Output of a DFT surrogate for known or invented materials:

Formula & Symmetry & Case & Method & E_f [eV] \\
\hline
monoclinic C₆H₈N₂O₄ & No. 14 & neutral V_O defect, O-rich & ML-r2SCAN+rVV10 & 2.63 \\
orthorhombic WIr₈Tl & No. 65 & neutral V_W defect, W-rich & ML-DFT-r2SCAN & 3.00 \\
orthorhombic FrKS & No. 62 & neutral V_S defect, S-rich & ML-r2SCAN+rVV10 & 4.62 \\
La3Ni4Cu4 & Immm & neutral Ni vacancy, Ni-rich & ML-DFT-r2SCAN & 0.46 \\